Estimates, from a fitted model

# ML-estimated band gap [eV]; ML-estimated highest optical phonon frequency [cm⁻¹]; ML-estimated heat of formation [eV per atom]; ML-estimated bulk modulus [gigapascals]
Gd0.9Eu0.1Li3O3 5.00, 692, -2.72, 98
NiO1.94S0.06 1.00, 749, -0.96, 99
In2MnS5Sn 1.38, 323, -0.73, 44.9
InAs0.92Bi0.08 [F-43m] 0.27, 219, -0.25, 60
Cu2.1Zn1.02Ge0.77Si0.184As0.016Se4 1.48, 357, -0.45, 68
Ba2InSe5Tm 2.27, 247, -1.83, 43.9
As12Cd3Dy2Ga12S6 1.56, 344, -0.68, 63
Ba0.2Eu2.8In2P4 0.47, 294, -1.06, 56